Calculated results with some random noise added

| Crystal | Space group | Case | Functional | Remark | Result |
|---|---|---|---|---|---|
| c-BAs | - | beryllium atom occupying a boron site paired with a missing boron atom | approximate HSE06 | - | binding energy (positive if they attract) (Be_B(-1) + v_B(0) → Be_B–v_B(-1)) 0.21 eV |
| alpha-Al2O3 | R-3c | Y on Al's site next to a vacancy of Al | approximate HSE06 | Y_Al–v_Al(+1) can rearrange into a lower defect; the host may rearrange around Y_Al–v_Al(+1); Y_Al–v_Al can rearrange into a lower defect; the host may rearrange around v_Al(+1); v_Al can rearrange into a lower defect | fixed-charge binding energy (q = +1) 1.15 eV |
| tetragonal SrTiO3 | - | first-neighbour pair formed by the O monovacancy and one Mg atom in place of a host Ti atom | approximate HSE06 | sensitive to the host's soft mode; the perfect host can distort, which the reference lacks | complex binding energy for total charge 0 -0.16 eV |
| MgO | Fm-3m | Mg monovacancy as a nearest neighbour of Na occupying one Mg site | approximate HSE06 | - | charge-conserving binding energy for Na_Mg(-1) + v_Mg(-2) → Na_Mg–v_Mg(-3) -0.99 eV |
| diamond cubic Si | Fd-3m | S atom occupying a Si site next to Zn in place of one Si atom | approximate HSE06 | - | binding energy for E_F pinned at mid-gap 2.4 eV |
| HfZrO4 | Pc | nearest-neighbor pair of a Ta_Hf substitution and a C_O substitution, an ordered alloy | approximate HSE06 | the host may rearrange around C_O–Ta_Hf(+7); C_O–Ta_Hf(+7) may not be converged; the host may rearrange around C_O(+6); C_O(+6) may not be converged | binding energy (positive if they attract) (C_O(+6) + Ta_Hf(+1) → C_O–Ta_Hf(+7)) -0.61 eV |
| monoclinic ZrO2 | P21/c | Ga_Zr-Ti_Zr complex | approximate HSE06 | the host may rearrange around Ga_Zr–Ti_Zr(+2); the host may rearrange around Ga_Zr(+1) | fixed-charge binding energy for Ga_Zr(+1) + Ti_Zr(+1) → Ga_Zr–Ti_Zr(+2) 0.16 eV |
| wurtzite BeO | P63mc | F atom occupying an O site next to a H atom at an interstitial site | approximate HSE06 | some electrons of F_O–H_i(-4) may be the host's own; F_O–H_i(-4) may not be converged; some electrons of F_O(-3) may be the host's own | fixed-charge binding energy for F_O(-3) + H_i(-1) → F_O–H_i(-4) -0.16 eV |
| bulk hexagonal BN | - | 1NN complex of one C atom in place of a host N atom with one H atom in an interstitial position | approximate HSE06 | - | energy released by the reaction C_N(-1) + H_i(+1) → C_N–H_i(0) 2.8 eV |
| wurtzite GaN | - | F_i-H_i pair | approximate HSE06 | F_i–H_i(+2) can rearrange into a lower defect; F_i–H_i can rearrange into a lower defect; F_i can rearrange into a lower defect | complex binding energy for total charge +2 0.26 eV |
| beta-Ga2O3 | C2/m | Ca on Ga's site next to interstitial Ga | approximate HSE06 | - | binding energy (positive if they attract) (Ca_Ga(-1) + Ga_i(+3) → Ca_Ga–Ga_i(+2)) 1.91 eV |
| CuAu-I ordered InGaAs2 | P-4m2 | complex of C substituting for As and a H interstitial, an ordered alloy | approximate HSE06 | - | binding energy with the Fermi level at mid-gap 1.52 eV |
| alpha-Ge | - | Ga substituting for Ge directly beside the In-on-Ge substitution | approximate HSE06 | - | binding energy (positive if they attract) (Ga_Ge(-1) + In_Ge(-1) + h⁺ → Ga_Ge–In_Ge(-1)) -0.35 eV |
| zinc-blende CdTe | - | single Cl atom replacing Te in the first coordination shell of As occupying one Te site | approximate HSE06 | - | reaction energy gain for As_Te(-1) + Cl_Te(+1) → As_Te–Cl_Te(0) 0.41 eV |
| InGaZnO4 | P2/m | Al_Ga-Li_Zn pair, an ordered alloy | approximate HSE06 | - | binding energy, neutral complex from neutral partners -0.06 eV |
| wurtzite AlN | - | nearest-neighbour configuration of a single Y atom replacing Al and H at an interstitial site | approximate HSE06 | - | energy gain upon Y_Al(0) + H_i(+1) → Y_Al–H_i(+1) 0.95 eV |